ML estimates (not calculations)

crystal; space group; case; method; remark; result
PbF₂(202̄1) surface; P3₁21; -; ML-r2SCAN+U; -; surface energy 0.32 J/m²
GaAs0.75P0.25/In0.5625Ga0.4375Sb on In0.4375Ga0.5625P(001); -; -; ML-HSE06 with spin–orbit coupling; this method failed a lab check; hole barrier from the first layer into the second -1.38 eV
Ba₄Mn₂PtO₁₀; Cmce; -; ML-r2SCAN+U; -; energy of formation -2.46 eV per atom
HfPd3 on H-terminated diamond(001); -; -; ML-r2SCAN with HSE06 band edges; this method failed a lab check; electron barrier 4.74 eV
amorphous TiO₂-doped CaO (10 mol% TiO₂); -; -; ML-r2SCAN+rVV10; a learned potential made the glass; density 3.00 g/cm³
LaMn₃Al₂B₁₂; Cmmm; -; ML-r2SCAN meta-GGA; -; energy of formation -0.36 eV per atom
RbDyS₂(101̄1)/Ca₄P₂O(101) interface, coincidence cell 2; -; -; ML-r2SCAN+rVV10; this method failed a lab check; work of separation 0.70 J/m²
Ga₂Si₂O₇; P2₁/c; P_Si center, in the growth that favours it most; ML-r2SCAN with HSE06 band edges; further charges may be stable; formation energy with Fermi level in mid gap -0.45 eV
Sr₃ScPd₂O₉; R3; -; ML-r2SCAN meta-GGA; -; plasma frequency 1.03 eV
amorphous Zr68C32 at 2.257 g/cm³; -; -; ML-r2SCAN meta-GGA; a learned potential made the glass; static dielectric constant 17.4
YBO₂Se; Cmc2₁; V_B⁰ center, B-rich; ML-r2SCAN meta-GGA; -; defect formation energy 7.36 eV
amorphous Hf₀.₅₆Zr₀.₃₂Al₀.₁₂OxNy (N/(N+O) = 0.05); -; -; ML-r2SCAN+rVV10; a learned potential made the glass; Young's modulus 149 GPa